a-In–Se (37 at.% In and 63 at.% Se) by ML-r²SCAN+rVV10 (remark: a learned potential made the glass) => density 5.5 g/cm³
ZnS(001)/VSi₂ interface by ML-DFT (r2SCAN) => interface energy 1.6 J/m²